Estimated by a model fitted to DFT

- diamond-cubic germanium (space group Fd-3m), Te-vacancy complex: ML-predicted HSE06 E_bind (positive means attraction) for Te(Ge)^•• + V(Ge)′′ ⇌ (Te(Ge)–V(Ge))^× 2.06 eV
- monoclinic ZrO2 (space group P21/c), Be on Zr's site next to Fe on Zr's site: surrogate HSE06 (remark: shallow levels aren't counted) (0/−) level relative to the valence band maximum 1.32 eV
- zinc-blende InP (space group F-43m), Cd on In's site next to Si on P's site: ML-estimated HSE06 E_bind (positive means attraction) for Cd(In)′ + Si(P)′ + h⁺ ⇌ (Cd(In)–Si(P))′ 0.06 eV
- wurtzite zinc oxide (space group P63mc), interstitial Na complexed with Ga substituting for Zn: estimated HSE06 E_bind (positive means attraction) for EF = Ev + Eg/2 -0.53 eV